Estimated by a model fitted to DFT

## 4H-SiC, nearest-neighbor pair of interstitial N and Cu on the C site
ML-HSE06 results
remark: shallow levels aren't counted
transition level above valence band (+2/+1): 0.3 eV

## Si, B atom at an interstitial site in the +3 charge state, diamond-cubic
ML-HSE06 results
migration barrier: 0.51 eV